Estimates, from a fitted model

# ML-estimated volume per atom V₀ [Å³]; ML-estimated rigidity [GPa]; ML-estimated Debye characteristic temperature [kelvins]; ML-estimated thermal conductivity k [W/(m K)]; ML-estimated polycrystalline bulk modulus [gigapascals]
Cs2Rb2B10O17, 13.50, 22.6, 347, 2.4, 33.3
Ni3Bi7BrO13, 15.47, 29.9, 241, 1.2, 66
KV(SO4)2, 13.44, 21.5, 358, 2.6, 28.5
InSe0.02S0.98 (R-3m), 23.5, 20.7, 211, 2.9, 37.7
Sr4SPO, 26.4, 32.6, 299, 1.3, 53
ZrZn2F6 (C2/c), 13.93, 20.1, 279, 1.7, 44.1
Li2ZnPb, 17.45, 20.1, 211, 33, 38.8
Al4SiSe4, 23.6, 25.0, 297, 2.1, 43.5
BPt5F13 (#14), 13.61, 15.6, 191, 2.2, 48.9
NaSr4Nb3O12, 13.36, 64, 442, 1.7, 124
Na2VH2OCl5, 18.96, 10.1, 242, 1.1, 21.3
Gd3Zn7, 20.2, 32.4, 254, 14, 63
Zn4CdTe4Se, 27.9, 22.0, 214, 2.3, 51
RbMo3N9, 14.85, 29.8, 324, 5.3, 50
EuC5NH3Br2F2, 15.43, 7.6, 191, 1.6, 14.8
Nb4InSe4S4 (F-43m), 21.2, 36.5, 256, 1.7, 83
BeHSiFeO5 (#14), 9.32, 67, 661, 6.1, 119
CoP2H4O8, 9.93, 28.5, 475, 2.7, 48.6
TbAlSi2O7, 11.58, 74, 606, 3.7, 159
CsSrNb3Bi2O12, 14.52, 48.6, 346, 1.0, 81
Na2PSe3, 25.4, 11.2, 194, 1.0, 23.1
VCoHPbO5, 12.35, 30.4, 320, 1.6, 60
C2S2IN (#15), 23.7, 5.2, 155, 2.6, 8.7
LuNb4Se8, 21.2, 45.2, 255, 1.7, 85
Rb3Ba0.45Sr0.55ZrN3, 23.6, 15.1, 204, 1.2, 37.6
NiAg3Se2F13, 14.11, 12.3, 207, 0.50, 32.8
KNbO2F (Pnma), 13.74, 65, 448, 33, 115
CsP3Ru3O10F4, 14.27, 23.8, 303, 3.0, 34.0
SiFe3C3O12 (#74), 11.10, 44.3, 516, 4.1, 88
RbTmMo2O8, 16.21, 20.9, 267, 2.3, 45.8
Cs3Ca3GaAs4, 33.1, 12.8, 178, 1.0, 25.4
Ba2B5ClS9, 21.2, 17.3, 274, 1.4, 32.6